Machine-learning estimates, not calculations

surrogate r²SCAN+rVV10 run on orthorhombic ZrPtGe(001) with an α-Ti3SiC2(0001) overlayer finished: separation work = 4.4 J m⁻²
surrogate r²SCAN+rVV10 run on P42/mnm CrO2(100) on Pm-3m NbO(100) finished: separation work = 3.7 J m⁻²
surrogate r²SCAN+rVV10 run on Fe(110) on TiAl-ended Ti3AlN(111) (antiperovskite structure) (remark: this method has passed no lab check, and failed one on pairs that react) finished: ideal work of separation (W_sep) = 4.8 J m⁻²
surrogate r²SCAN+rVV10 run on rhombohedral AlF3(01-12) with a tetragonal Mo5Si3(100) overlayer (remark: this method failed a lab check: work of separation) finished: separation work = 0.6 J m⁻²
surrogate r²SCAN+rVV10 run on body-centered cubic Nb(110) with a tetragonal TaMoN(001) overlayer finished: separation work = 2.7 J m⁻²
surrogate r²SCAN+rVV10 run on monoclinic V2O5(001) with a rhombohedral Sb2Te2Se(0001) overlayer finished: separation work = 0.3 J m⁻²
surrogate r²SCAN+rVV10 run on cubic HfW2(100) with a hexagonal Hf5Si3(10-10) overlayer finished: separation work = 4.7 J m⁻²
surrogate r²SCAN+rVV10 run on hexagonal MoS2(0001) with an AlB2-type YbSi2(11-21) overlayer (remark: this method failed a lab check: work of separation) finished: separation work = 0.9 J m⁻²
surrogate r²SCAN+rVV10 run on hexagonal LaBr3(10-10) with a trigonal CaMg2Sb2(0001) overlayer finished: separation work = 0.4 J m⁻²
surrogate r²SCAN+rVV10 run on Pm-3m SmRh(111) on P-31c Ti6O(0001) finished: separation work = 4.1 J m⁻²
surrogate r²SCAN+rVV10 run on I41/amd MoB(001) on Fm-3m MgO(100) (remark: this method failed a lab check: work of separation) finished: separation work = 0.7 J m⁻²
surrogate r²SCAN+rVV10 run on hexagonal BaAgP(0001) with a rhombohedral Bi2Te2Se(0001) overlayer finished: separation work = 0.7 J m⁻²
surrogate r²SCAN+rVV10 run on Ca(001) on NbN(110) (rock salt structure) (remark: this method has passed no lab check, and failed one on pairs that react) finished: ideal work of separation (W_sep) = 2.8 J m⁻²
surrogate r²SCAN+rVV10 run on orthorhombic FeSe2(101) with a tetragonal Rb2HgO2(001) overlayer finished: separation work = 0.3 J m⁻²
surrogate r²SCAN+rVV10 run on I41/amd ZrSiO4(110) on P-31m BaSb2O6(11-20) finished: separation work = 1.3 J m⁻²
surrogate r²SCAN+rVV10 run on tetragonal La2Pd2O5(100) with a body-centered cubic Li(110) overlayer (remark: this method failed a lab check: work of separation) finished: separation work = 2 J m⁻²
surrogate r²SCAN+rVV10 run on hexagonal Sc2O2S(0001) with a fcc Cu(110) overlayer (remark: this method failed a lab check: work of separation) finished: separation work = 0.9 J m⁻²
surrogate r²SCAN+rVV10 run on rhombohedral RbNdSe2(10-14) with a tetragonal V3B2(100) overlayer (remark: this method failed a lab check: work of separation) finished: separation work = 1.6 J m⁻²
surrogate r²SCAN+rVV10 run on orthorhombic Pt2Ge3(201) with a hexagonal Dy(10-10) overlayer finished: separation work = 3.2 J m⁻²
surrogate r²SCAN+rVV10 run on tetragonal VNi3(112) with an orthorhombic Ti6Ge5(011) overlayer finished: separation work = 3.8 J m⁻²
surrogate r²SCAN+rVV10 run on Mn5Si3-type Ti5Si3(10-10) with a hexagonal ScB2(10-11) overlayer finished: separation work = 3.7 J m⁻²
surrogate r²SCAN+rVV10 run on TiSi2(001) (Cmcm) with a tetragonal NbRu(111) overlayer finished: separation work = 4.1 J m⁻²
surrogate r²SCAN+rVV10 run on NaCl-type KI(110) with a rhombohedral MgPdF6(01-12) overlayer finished: separation work = 0.5 J m⁻²
surrogate r²SCAN+rVV10 run on orthorhombic Cu2ZnSiS4(010) with a tetragonal Pt2Si(101) overlayer (remark: this method failed a lab check: work of separation) finished: separation work = 1.1 J m⁻²
surrogate r²SCAN+rVV10 run on hexagonal WC(10-10) with a hexagonal MoP(10-10) overlayer finished: separation work = 2.5 J m⁻²
surrogate r²SCAN+rVV10 run on Pm-3m VIr3(110) on Pm-3m PrHg(111) finished: separation work = 3.8 J m⁻²
surrogate r²SCAN+rVV10 run on Pa-3 PtAs2(100) on R-3m KLaS2(10-14) finished: separation work = 0.6 J m⁻²
surrogate r²SCAN+rVV10 run on tetragonal WB(001) with a cubic Laves phase NdMg2(111) overlayer finished: separation work = 3.1 J m⁻²
surrogate r²SCAN+rVV10 run on trigonal La2O2S(0001) with a hexagonal Ti(10-11) overlayer (remark: this method failed a lab check: work of separation) finished: separation work = 2 J m⁻²
surrogate r²SCAN+rVV10 run on Fd-3m ZrMo2(110) on Im-3 IrSb3(110) (remark: this method failed a lab check: work of separation) finished: separation work = 3.3 J m⁻²
surrogate r²SCAN+rVV10 run on half-Heusler YNiSb(110) with a tetragonal Sn(110) overlayer (remark: this method failed a lab check: work of separation) finished: separation work = 1.6 J m⁻²
surrogate r²SCAN+rVV10 run on Im-3m Ta(100) on Fm-3m PbS(100) (remark: this method failed a lab check: work of separation) finished: separation work = 2.9 J m⁻²